# Values estimated by a neural network for possibly hypothetical materials (not first-principles results)

formula, space group, method, electronic contribution to the dielectric constant
ordered Ba0.5Ca0.5Se, Pmc2_1, ML-r2SCAN and r2SCAN+rVV10, 5.07
Ba2ScNbS6, P2_1/c, ML-r2SCAN, 10.1
CaMo2O6, C2/m, ML-HSE06, 4.53
MgZrSe3, Fddd, ML-r2SCAN and r2SCAN+rVV10, 8.7
La2O2(CO3), C2/c, ML-HSE06, 3.51
ordered In0.5Al0.5Br2, P2/c, ML-r2SCAN and r2SCAN+rVV10, 3.53
Ag4TiTe4, Fm-3m, ML-r2SCAN, 10.3
Zr2TeS3, C2/m, ML-HSE06, 9.4